Estimates, from a fitted model

Columns: ML-estimated band-gap energy [eV]; ML-estimated bulk modulus [GPa]; ML-estimated rigidity modulus [GPa]
Ag1 La1 Mg4 Se12 Si3: 2.40 46.9 21.9
Nd1 O3 Tm1 (Pnma): 5.46 155 76
Y0.85La0.15TaO4: 4.77 166 75
CoI5Rb3 (Pnma): 2.72 11.5 5.3
Ba0.2Sr0.8CO3: 6.43 60 29.3
Cs2Sc0.14Sn0.89I5.86: 1.19 10.2 5.1
Li0.96Sb0.04Ge: 0.97 41.5 27.4
BrNb3O7 (Cmmm): 2.92 83 46.0